Surrogate-model predictions for known or invented materials (not simulated directly)

According to ML-hybrid DFT (HSE06), Fe incorporated on the Hf sublattice in Hf2N2Se (P6_3/mmc) (remark: further charges may be stable) has a trap level Et − Ev (0/+1) of 0.01 eV.
According to ML-r2SCAN+U and HSE06, NbMnO3 (P-1) has a static dielectric constant ε0 of 18.5.
At the ML-r2SCAN+U level, SrVTiP3O12 (Cc) shows a hole effective mass mh* of 12.9 mₑ.
According to ML-HSE06 with spin–orbit coupling, the InxAl1−xN (x = 0.125)/In0.25Al0.375Ga0.375N heterojunction, (10−10) orientation, at the in-plane lattice constant of AlN (remark: this method failed a lab check) has a ΔEv (In0.125Al0.875N relative to In0.25Al0.375Ga0.375N) of -0.57 eV.
According to ML-r2SCAN+rVV10, Mn6H4FeN3O4Se (P-1) has a modulus of elasticity in shear of 21.8 GPa.
According to ML-r2SCAN+rVV10, Pd2AuBaSb2 (P-3m1) has an E_f of -0.67 eV per atom.
At the ML-r2SCAN+rVV10 level, a (0 2 1)-oriented surface of InZnRbAs2 (Pnma) shows a VBM depth below vacuum of 3.65 eV.
According to ML-DFT-PBEsol, Co2KSi9 (P6/mmm) has a predicted bandgap energy of 0.00 eV.
According to ML-r2SCAN+rVV10 with HSE06 band edges, F incorporated on the O sublattice in FeGa2Sr9Sb3O21 (P-1) (remark: further charges may be stable) has a trap level Et − Ev (0/+1) of 3.28 eV.
According to ML-DFT (r2SCAN), Mo-doped Al at 400 K has a free energy of grain boundary segregation of -0.36 eV.
At the ML-r2SCAN+rVV10 level, melt-quenched amorphous (CaO)0.788(In2O3)0.17(Ga2O3)0.042 (remark: a learned potential made the glass) shows a formation energy of -2.56 eV per atom.
At the ML-DFT-PBEsol level, yttrium tungstate (C2/c) shows a modulus of elasticity in shear of 36.8 GPa.